Rough figures, taken from calculations and perturbed at random

| compound | space group | system | functional | remark | result |
|---|---|---|---|---|---|
| B4 ZnO | - | complex formed by a silver atom occupying a zinc lattice site and an indium atom occupying a zinc lattice site | approximate hybrid DFT (HSE06) | - | pair binding energy (isolated defects minus complex) for Ag_Zn⁻ + In_Zn⁺ ⇌ (Ag_Zn–In_Zn)⁰ 0.03 eV |
| monoclinic HfO2 | P21/c | Ca on Hf's site next to In on Hf's site | approximate hybrid DFT (HSE06) | the host may rearrange around Ca_Hf–In_Hf(-1); the host may rearrange around Ca_Hf(0) | pair binding energy (isolated defects minus complex) for Ca_Hf⁰ + In_Hf⁻ ⇌ (Ca_Hf–In_Hf)⁻ 0.72 eV |
| diamond cubic Si | Fd3̄m | complex formed by a substitutional bismuth dopant and interstitial nitrogen | approximate hybrid DFT (HSE06) | - | pair binding energy (isolated defects minus complex) for Bi_Si⁺ + Nᵢ⁺ ⇌ (Bi_Si–Nᵢ)²⁺ 0.21 eV |
| 3C-SiC | F4̄3m | carbon divacancy | approximate hybrid DFT (HSE06) | - | pair binding energy (isolated defects minus complex) for neutral defects 2.08 eV |
| wurtzite GaN | P63mc | C on N's site next to Si on Ga's site | approximate hybrid DFT (HSE06) | - | pair binding energy (isolated defects minus complex) for C_N⁰ + Si_Ga⁺ ⇌ (C_N–Si_Ga)⁺ 0.88 eV |
| zinc-blende GaAs | F4̄3m | complex formed by a silicon atom occupying an arsenic lattice site and a silicon atom occupying an arsenic lattice site | approximate hybrid DFT (HSE06) | - | pair binding energy (isolated defects minus complex) for Si_As⁻ + Si_As⁻ + 2 h⁺ ⇌ (Si_As–Si_As)⁰ -0.24 eV |
| diamond-cubic Ge | Fd3̄m | complex formed by a substitutional silicon dopant and interstitial lithium | approximate hybrid DFT (HSE06) | - | pair binding energy (isolated defects minus complex) for neutral defects -0.08 eV |
| molybdenite (MoS₂) | P6₃/mmc | complex formed by a carbon atom occupying a sulfur lattice site and a vacancy on the sulfur sublattice | approximate hybrid DFT (HSE06) | - | pair binding energy (isolated defects minus complex) for C_S⁻ + V_S⁻ ⇌ (C_S–V_S)²⁻ 0.44 eV |
| cubic ZnS | - | complex formed by a sodium atom occupying a zinc lattice site and a vacancy on the zinc sublattice | approximate hybrid DFT (HSE06) | Na_Zn–v_Zn can rearrange into a lower defect | pair binding energy (isolated defects minus complex) for Na_Zn⁻ + V_Zn²⁻ ⇌ (Na_Zn–V_Zn)³⁻ -1.26 eV |
| α-quartz SiO2 | P3221 | B on Si's site next to Ge on Si's site | approximate hybrid DFT (HSE06) | - | pair binding energy (isolated defects minus complex) for Fermi energy at the valence band edge 0.25 eV |
| beta-Ga2O3 | C2/m | Sn on Ga's site next to interstitial O | approximate hybrid DFT (HSE06) | Sn_Ga–O_i(+1) is lower with its parts further apart | pair binding energy (isolated defects minus complex) for Sn_Ga⁺ + Oᵢ⁰ ⇌ (Sn_Ga–Oᵢ)⁺ -0.41 eV |
| HfSiO4 | I41/amd | F on O's site next to a vacancy of Si | approximate hybrid DFT (HSE06) | F_O–v_Si(+1) can rearrange into a lower defect; the host may rearrange around F_O–v_Si(+1); F_O–v_Si can rearrange into a lower defect; v_Si(0) can rearrange into a lower defect; v_Si can rearrange into a lower defect | pair binding energy (isolated defects minus complex) for F_O⁺ + V_Si⁰ ⇌ (F_O–V_Si)⁺ 1.98 eV |
| argutite (GeO₂) | - | complex formed by an arsenic atom occupying a germanium lattice site and an antimony atom occupying a germanium lattice site | approximate hybrid DFT (HSE06) | - | pair binding energy (isolated defects minus complex) for neutral defects 0.98 eV |
| sphalerite-type CdTe | - | complex formed by a silver atom occupying a cadmium lattice site and a vacancy on the cadmium sublattice | approximate hybrid DFT (HSE06) | Ag_Cd–v_Cd(-3) is lower with its parts further apart; Ag_Cd–v_Cd can rearrange into a lower defect | pair binding energy (isolated defects minus complex) for Ag_Cd⁻ + V_Cd²⁻ ⇌ (Ag_Cd–V_Cd)³⁻ -0.25 eV |
| C | Fd-3m | B on C's site next to interstitial C | approximate hybrid DFT (HSE06) | - | pair binding energy (isolated defects minus complex) for B_C⁻ + Cᵢ⁰ ⇌ (B_C–Cᵢ)⁻ 0.42 eV |
| α-Al2O3 | R-3c | Cl on O's site next to F on O's site | approximate hybrid DFT (HSE06) | - | pair binding energy (isolated defects minus complex) for Cl_O⁺ + F_O⁺ ⇌ (Cl_O–F_O)²⁺ -0.45 eV |
| anatase TiO₂ | - | complex formed by a magnesium atom occupying a titanium lattice site and a nitrogen atom occupying an oxygen lattice site | approximate hybrid DFT (HSE06) | - | pair binding energy (isolated defects minus complex) for Mg_Ti²⁻ + N_O⁴⁺ ⇌ (Mg_Ti–N_O)²⁺ 1.19 eV |
| rhombohedral AlLaO₃ | - | complex formed by a hafnium atom occupying an aluminum lattice site and a vacancy on the lanthanum sublattice | approximate hybrid DFT (HSE06) | - | pair binding energy (isolated defects minus complex) for Hf_Al⁺ + V_La³⁻ ⇌ (Hf_Al–V_La)²⁻ 0.94 eV |
| zinc-blende SiGe | F-43m | Sb on Si's site next to interstitial F, an ordered alloy | approximate hybrid DFT (HSE06) | F_i can rearrange into a lower defect | pair binding energy (isolated defects minus complex) for Fermi energy at the conduction band edge 0.39 eV |
| 2H-AlN | - | complex formed by a sulfur atom occupying a nitrogen lattice site and the nitrogen self-interstitial | approximate hybrid DFT (HSE06) | S_N–N_i(+4) has rearranged away from the named sites; S_N–N_i(+4) may not be converged | pair binding energy (isolated defects minus complex) for S_N⁺ + Nᵢ³⁺ ⇌ (S_N–Nᵢ)⁴⁺ -1.26 eV |
| bixbyite In₂O₃ | Ia3̄ | complex formed by a gallium atom occupying an indium lattice site and a nitrogen atom occupying an oxygen lattice site | approximate hybrid DFT (HSE06) | - | pair binding energy (isolated defects minus complex) for Ga_In⁰ + N_O⁺ ⇌ (Ga_In–N_O)⁺ 0.32 eV |
| Si2N2O | Cmc21 | O on N's site next to interstitial H | approximate hybrid DFT (HSE06) | the host may rearrange around O_N–H_i(-2) | pair binding energy (isolated defects minus complex) for O_N⁻ + Hᵢ⁻ ⇌ (O_N–Hᵢ)²⁻ -0.06 eV |
| ordered Hf₀.₅Zr₀.₅O₂ | Pc | complex formed by a strontium atom occupying a hafnium lattice site and an yttrium atom occupying a hafnium lattice site, chemically ordered alloy | approximate hybrid DFT (HSE06) | - | pair binding energy (isolated defects minus complex) for Sr_Hf⁰ + Y_Hf⁻ ⇌ (Sr_Hf–Y_Hf)⁻ 0.57 eV |
| ZnGaInO₄ | P2/m | complex formed by an aluminum atom occupying a zinc lattice site and a vacancy on the zinc sublattice, chemically ordered alloy | approximate hybrid DFT (HSE06) | - | pair binding energy (isolated defects minus complex) for Al_Zn⁺ + V_Zn²⁻ ⇌ (Al_Zn–V_Zn)⁻ 0.87 eV |